## HoNi2Si3 (I4/mmm), (102) surface
ML-DFT (r2SCAN) results
γ$_{surf}$: 1.69 J/m²